Surrogate-model predictions

Within ML-estimated r2SCAN+rVV10, a film of hexagonal NbN(10-10) on AgScO2(01-12) (remark: this method failed a lab check: work of separation) is found to have a work of separation of 1.05 J m⁻².
Within ML-estimated r2SCAN+rVV10, Pm-3m LaSn3(100) on Cmmm CdUO4(010) (remark: this method failed a lab check: work of separation) is found to have a work of separation of 1.47 J m⁻².
Within ML-estimated r2SCAN+rVV10, a film of ScGe(111) on tetragonal BaTiO3(110) (remark: this method failed a lab check: work of separation) is found to have a work of separation of 1.41 J m⁻².
a film of Pt(100) on YP(100) was studied in ML-estimated r2SCAN+rVV10, where its work of separation equals 3.33 J m⁻².
Within ML-estimated r2SCAN+rVV10, a film of TiB(001) on AgYTe2(001) (remark: this method failed a lab check: work of separation) is found to have a work of separation of 1.75 J m⁻².
Within ML-estimated r2SCAN+rVV10, a film of Hf3AlN(021) on Nb4N5(100) is found to have a work of separation of 3.61 J m⁻².
Within ML-estimated r2SCAN+rVV10, a film of Fe3Al(100) on Pd2B(010) is found to have a work of separation of 3.9 J m⁻².
Within ML-estimated r2SCAN+rVV10, a film of fcc Co(111) on LaSb(100) is found to have a work of separation of 2.22 J m⁻².
Fm-3m PbS(110) on P4/nmm BaHCl(001) was studied in ML-estimated r2SCAN+rVV10, where its work of separation equals 0.28 J m⁻².
Within ML-estimated r2SCAN+rVV10, a film of Pt2Ge(10-10) on YAg(110) is found to have a work of separation of 3.5 J m⁻².
Within ML-estimated r2SCAN+rVV10, Fm-3m GdSb(100) on P63/mmc Tl(0001) is found to have a work of separation of 0.88 J m⁻².
a film of ZrC(100) on ZnO(10-10) was studied in ML-estimated r2SCAN+rVV10 (remark: this method failed a lab check: work of separation), where its work of separation equals 1.73 J m⁻².
a film of NbPd3(101) on tetragonal HfO2(101) was studied in ML-estimated r2SCAN+rVV10 (remark: this method failed a lab check: work of separation), where its work of separation equals 2.06 J m⁻².
Within ML-estimated r2SCAN+rVV10, a film of InI(010) on Rb2PtC2(10-10) is found to have a work of separation of 0.4 J m⁻².
Within ML-estimated r2SCAN+rVV10, a film of Ga(010) on RuO2(101) (remark: this method has passed no lab check, and failed one on pairs that react) is found to have a work of separation of 2.44 J m⁻².
a film of YbHg(110) on PdCu3(111) was studied in ML-estimated r2SCAN+rVV10, where its work of separation equals 2.71 J m⁻².
Fm-3m Co2FeSi(110) on Fm-3m CaS(100) was studied in ML-estimated r2SCAN+rVV10 (remark: this method failed a lab check: work of separation), where its work of separation equals 1.05 J m⁻².
Pm-3m NiAl(110) on P63/mmc MoS2(0001) was studied in ML-estimated r2SCAN+rVV10 (remark: this method failed a lab check: work of separation), where its work of separation equals 0.53 J m⁻².
a film of Al(001) on RuO2(110) was studied in ML-estimated r2SCAN+rVV10 (remark: this method has passed no lab check, and failed one on pairs that react), where its work of separation equals 3.83 J m⁻².
a film of HfB12(111) on Mg(10-10) was studied in ML-estimated r2SCAN+rVV10, where its work of separation equals 3.9 J m⁻².
Within ML-estimated r2SCAN+rVV10, P-6m2 WC(10-11) on C2/c ZnSiO3(100) (remark: this method failed a lab check: work of separation) is found to have a work of separation of 2.13 J m⁻².
a film of Cu2ZnSnS4(001) on cubic ZnS(100) was studied in ML-estimated r2SCAN+rVV10, where its work of separation equals 1.43 J m⁻².
Within ML-estimated r2SCAN+rVV10, a film of Ge(100) on Cu2ZnGeSe4(001) is found to have a work of separation of 0.82 J m⁻².
a film of SrAg5(0001) on Zr2N2S(0001) was studied in ML-estimated r2SCAN+rVV10 (remark: this method failed a lab check: work of separation), where its work of separation equals 1.17 J m⁻².